Estimated by a model fitted to DFT

| Crystal | System | Functional | Pair binding energy for a Fermi level at mid-gap [eV] |
|---|---|---|---|
| baddeleyite-type HfO2 | Ba substituting for Hf in the first coordination shell of one Sr atom in place of a host Hf atom | estimated HSE06 | -0.38 |